Within ML-r2SCAN meta-GGA, BeTe(001) with a Lu3Si5 overlayer is found to have an interfacial energy of 0.07 J/m^2. Within ML-r2SCAN+rVV10, Zr2TlRhBr12 [Pca21] is found to have a CBM effective mass of 5.3 mₑ. The (1 0 0) surface plane of IrPt7 [Fm-3m] was studied in ML-r2SCAN meta-GGA, where its E_surf equals 2.08 J/m^2. Cd2Sb3As3O12 [Cmmm] (at 300 K) was studied in ML-r2SCAN meta-GGA, where its phonon thermal conductivity of the isotopically pure crystal equals 1.33 W m-1 K-1. Mg2CdSi3Ag6Te6S6 [P-1] was studied in ML-r2SCAN and r2SCAN+rVV10, where its electronic part of the relative permittivity (ε_el) equals 7.02. Within ML-r2SCAN meta-GGA, H-terminated diamond(110) with a Nb2AlC overlayer is found to have an interfacial energy of 1.29 J/m^2. Within ML-r2SCAN+rVV10 with HSE06 band edges, a Sr3BiN(110)/CdP2(100) stack is found to have a barrier height for holes going from Sr3BiN to CdP2 of 1.21 eV. AgAsS2 [C2/c] was studied in ML-HSE06 hybrid DFT, where its electronic part of the relative permittivity (ε_el) equals 6.88. The (0001) surface plane of K2Al2Ir2O7 [P-3m1] was studied in ML-r2SCAN meta-GGA, where its VBM depth below vacuum equals 1.49 eV. NiSi on 4H-SiC(000-1) was studied in ML-r2SCAN with HSE06 band edges (remark: this method failed a lab check), where its electron Schottky barrier equals 1.70 eV. MgGaAlSi10O24 [P-3m1] was studied in ML-r2SCAN meta-GGA, where its hole effective mass equals 4.5 mₑ. ordered Al0.5Ga0.5F3 [R-3] (evaluated at temperature T = 300 K) was studied in ML-r2SCAN+U, where its phonon thermal conductivity of the isotopically pure crystal equals 12.2 W m-1 K-1. Within ML-r2SCAN meta-GGA, Fe4CuC2Sb [I4mm] is found to have an estimated E_g of 0.00 eV. Within ML-r2SCAN+rVV10, non-crystalline B0.87Nb0.13O1.63 (remark: a learned potential made the glass) is found to have a ΔE_f of -2.58 eV/atom. Ir6Rh5Bi [P-62m] was studied in ML-r2SCAN meta-GGA, where its resistivity ρ at 300 K equals 37.0 μΩ cm. Within ML-r2SCAN and r2SCAN+rVV10, SrAg2GeS4 [I222] is found to have a static ε_r of 12.3. Within ML-r2SCAN+D4, Cd12As2P4I9 [Pa-3] (temperature: 300) is found to have a r2SCAN-BTE orientationally averaged lattice thermal conductivity at room temperature in the isotopically pure limit of 0.42 W m-1 K-1. Ba2OTe(001) with a TaN(10-10) [P-62m] overlayer was studied in ML-r2SCAN+rVV10 (remark: this method failed a lab check), where its work of separation (WoS) equals 1.33 J/m^2. Na2LaAg2Ge2P5S16 [C2/c] was studied in ML-r2SCAN meta-GGA, where its E_form equals -0.68 eV/atom. Within ML-r2SCAN meta-GGA, the (10-10) surface plane of ErRhSn [P-62m] is found to have a work function φ of 3.68 eV. Within an ML model of the study of adsorption in HSE06+D4 (starting from r2SCAN's structures), the (2 0 1) surface plane of Sc3TiC4 [Cmmm] is found to have a HSE06+D4 adsorption energy of oxygen of -2.22 eV. Sr4V2O9 [P-3c1] (evaluated at temperature T = 300 K) was studied in ML-r2SCAN meta-GGA, where its phonon thermal conductivity of the isotopically pure crystal equals 1.16 W m-1 K-1. Within an ML model of a learned potential, non-crystalline S0.54Ge0.25Sb0.12Zn0.09 is found to have a density (d) of 3.55 g/cm3. Within an ML model of a learned potential, non-crystalline Se0.82Ga0.18 is found to have a density (d) of 4.31 g/cm3.